Machine-learning estimates, not calculations

[ML-predicted r2SCAN] θ-Al2O3, +3 state of the Ta interstitial: rate-limiting migration barrier = 1.7 eV
[ML-HSE06] zinc-blende GaAs, Se at an As site next to substitutional Ta on the Ga sublattice (remark: shallow levels aren't counted): +2/+1 level relative to the VBM = 0.37 eV